Output of a DFT surrogate for materials that may not exist.

With ML-r2SCAN+rVV10, we obtain for P-6m2 MoP(10-11) on I41/amd Mo2N(001), fit 3 a minimum interfacial distance of 2.26 Å.
Calculations on rhombohedral Bi(0001) with a rhombohedral LaCuO2(01-12) overlayer with ML-r2SCAN+rVV10 yield a minimum interfacial distance of 2.96 Å.
With ML-r2SCAN+rVV10, we obtain for cubic GaAs(110) with a double perovskite Ca3WO6(10-1) overlayer a minimum interfacial distance of 1.90 Å.
With ML-r2SCAN+rVV10, we obtain for trigonal AgScSe2(10-12) with a PbFCl-type NdOCl(001) overlayer a minimum interfacial distance of 2.63 Å.
With ML-r2SCAN+rVV10, we obtain for Fm-3m Au(100) on Pmc21 InGaN2(100) [wurtzite (11-20)] a minimum interfacial distance of 2.19 Å.
Calculations on rhombohedral LaAlO3(01-12) with a hexagonal SrAgP(0001) overlayer with ML-r2SCAN+rVV10 yield a minimum interfacial distance of 2.39 Å.
Calculations on rhombohedral CaUO4(01-12) with a cubic Mo3Ge(111) overlayer with ML-r2SCAN+rVV10 yield a minimum interfacial distance of 1.95 Å.
With ML-r2SCAN+rVV10, we obtain for tetragonal CuAu(001) with a tetragonal Ti5Si4(100) overlayer, coincidence cell 4 a minimum interfacial distance of 2.30 Å.